Neural-network predictions for real and hypothetical materials (not simulated directly):

[ML-r2SCAN with HSE06 band edges] Mo2B/H-terminated diamond (111) interface (remark: this method failed a lab check): E_c − E_F at the interface = 4.6 eV
[ML-r2SCAN with HSE06 band edges] BeCu on ZnO(0001) (remark: this method failed a lab check): E_c − E_F at the interface = -0.8 eV
[ML-r2SCAN with HSE06 band edges] V3Pd on 6H-SiC(0001) (remark: this method failed a lab check): E_c − E_F at the interface = 0.7 eV
[ML-r2SCAN with HSE06 band edges] Ti3Ir/Si (111) interface (remark: this method failed a lab check): E_c − E_F at the interface = 0.3 eV
[ML-r2SCAN with HSE06 band edges] EuSi2/c-BN (001) interface (remark: this method failed a lab check): E_c − E_F at the interface = 3.0 eV
[ML-r2SCAN with HSE06 band edges] RhO2/ZnTe (001) interface (remark: this method failed a lab check): E_c − E_F at the interface = 2.0 eV
[ML-r2SCAN with HSE06 band edges] VPt/AlN (0001) interface (remark: this method failed a lab check): E_c − E_F at the interface = 3.2 eV
[ML-r2SCAN with HSE06 band edges] Mo3P/diamond (110) interface (remark: this method failed a lab check): E_c − E_F at the interface = 4.4 eV
[ML-r2SCAN with HSE06 band edges] ScAs/GaP (110) interface (remark: this method failed a lab check): E_c − E_F at the interface = 1.2 eV
[ML-r2SCAN with HSE06 band edges] YZn/CdSe (0001) interface (remark: this method failed a lab check): E_c − E_F at the interface = -0.5 eV
[ML-r2SCAN with HSE06 band edges] W2B on β-Ga2O3(100) (remark: this method failed a lab check): E_c − E_F at the interface = 0.3 eV
[ML-r2SCAN with HSE06 band edges] BeCu/diamond (110) interface (remark: this method failed a lab check): E_c − E_F at the interface = 4.4 eV
[ML-r2SCAN with HSE06 band edges] ZrZn2 on β-Ga2O3(100) (remark: this method failed a lab check): E_c − E_F at the interface = 0.1 eV
[ML-r2SCAN with HSE06 band edges] Zr5Ge3/ZnTe (001) interface (remark: this method failed a lab check): E_c − E_F at the interface = 1.2 eV
[ML-r2SCAN with HSE06 band edges] TiRu on BeTe(001) (remark: this method failed a lab check): E_c − E_F at the interface = 2.0 eV
[ML-r2SCAN with HSE06 band edges] WC/Si (110) interface, with segregated Pd (remark: this method failed a lab check): E_c − E_F at the interface = 0.5 eV